Estimates for ideal, clean interfaces

## ScSb(100)/MgSe(100)
ML-r2SCAN+rVV10 results
remark: this method failed a lab check: work of separation
W_sep: 0.36 J/m^2

## CuAu(101)/TiO2(001) (brookite type)
ML-r2SCAN+rVV10 results
remark: this method failed a lab check: a work of adhesion's change between two substrates
W_sep: 0.81 J/m^2